ML-r2SCAN+rVV10 with HSE06 band edges gives cubic AlSb (100)/orthorhombic KNbO$_{3}$ (010), lattice match 2 a VBO (AlSb − KNbO$_{3}$) of 3.24 eV.
ML-r2SCAN+rVV10 with HSE06 band edges predicts that cubic CuBr (110)/orthorhombic Ba$_{3}$P$_{4}$ (110) has a VBO (CuBr − Ba$_{3}$P$_{4}$) of -0.88 eV.
ML-r2SCAN+rVV10 with HSE06 band edges predicts that cubic CaF$_{2}$ (110)/hexagonal LaSeF (10$\bar{1}$2), lattice match 2 has a VBO (CaF$_{2}$ − LaSeF) of -4.71 eV.
ML-r2SCAN+rVV10 with HSE06 band edges predicts that rhombohedral Ba$_{3}$W$_{2}$O$_{9}$ (11$\bar{2}$3)/tetragonal ZrSiO$_{4}$ (100) has a VBO (Ba$_{3}$W$_{2}$O$_{9}$ − ZrSiO$_{4}$) of 0.47 eV.
ML-r2SCAN+rVV10 with HSE06 band edges predicts that rhombohedral Ba$_{3}$V$_{2}$O$_{8}$ (0001)/cubic DyNiSb (110) (remark: 4f levels left out) has a VBO (Ba$_{3}$V$_{2}$O$_{8}$ − DyNiSb) of -4.55 eV.
ML-r2SCAN+rVV10 with HSE06 band edges gives P-31m CaSb2O6(11-20) on P41212 TeO2(100) a VBO (CaSb$_{2}$O$_{6}$ − TeO$_{2}$) of -1.60 eV.
ML-r2SCAN+rVV10 with HSE06 band edges predicts that cubic GeTe (111)/cubic InAs (110) has a VBO (GeTe − InAs) of 0.69 eV.
ML-r2SCAN+rVV10 with HSE06 band edges gives hexagonal BeO (10$\bar{1}$0)/tetragonal CdZnTe$_{2}$ (100) [zincblende (110)] a VBO (BeO − CdZnTe$_{2}$) of -3.29 eV.
ML-r2SCAN+rVV10 with HSE06 band edges predicts that tetragonal Na$_{4}$OI$_{2}$ (001)/cubic SiGe (110) has a VBO (Na$_{4}$OI$_{2}$ − SiGe) of -0.91 eV.
ML-r2SCAN+rVV10 with HSE06 band edges gives orthorhombic SrZrO$_{3}$ (010)/rhombohedral NaYS$_{2}$ (0001), lattice match 2 a VBO (SrZrO$_{3}$ − NaYS$_{2}$) of -1.09 eV.
ML-r2SCAN+rVV10 with HSE06 band edges predicts that R-3m RbYS2(10-14) on Immm K2PtS2(011) has a VBO (RbYS$_{2}$ − K$_{2}$PtS$_{2}$) of -0.97 eV.
ML-r2SCAN+rVV10 with HSE06 band edges predicts that cubic RbBr (110)/cubic CdS (110) has a VBO (RbBr − CdS) of -1.27 eV.
ML-r2SCAN+rVV10 with HSE06 band edges predicts that P-3m1 Er2O2Se(01-11) on Fd-3m Ge(110), fit 2 (remark: 4f levels left out) has a VBO (Er$_{2}$O$_{2}$Se − Ge) of -1.58 eV.
ML-r2SCAN+rVV10 with HSE06 band edges gives rhombohedral YOF (0001)/cubic Si (111), lattice match 4 a VBO (YOF − Si) of -3.49 eV.
ML-r2SCAN+rVV10 with HSE06 band edges gives cubic CdS (110)/tetragonal Ba$_{3}$In$_{2}$O$_{6}$ (001), lattice match 2 a VBO (CdS − Ba$_{3}$In$_{2}$O$_{6}$) of 0.29 eV.
ML-r2SCAN+rVV10 with HSE06 band edges predicts that P-3m1 HfS2(0001) on Cmc21 Ag5SbS4(110) has a VBO (HfS$_{2}$ − Ag$_{5}$SbS$_{4}$) of -0.74 eV.